Machine-learning estimates, not calculations

- scheelite-type ZrGeO4 (001) grown on cubic K2PtCl6 (100): ML-predicted r2SCAN+rVV10 interface separation energy 0.26 J m-2